# A fitted model's guesses (not simulated directly)

When CuY4Te8 [F-43m, No. 216] is calculated with ML-r2SCAN+rVV10, the energy of formation is -1.20 eV/atom.